Surrogate-model predictions for real and hypothetical materials (not calculations)

[ML-r2SCAN+rVV10] AgHg2AlS4 in C2: G = 15.9 GPa
[ML-r2SCAN+U] sodium chromium fluoride Na3CrF4 in Pm-3m, no. 221 (remark: without LO-TO splitting): top zone-centre optical mode = 402 cm⁻¹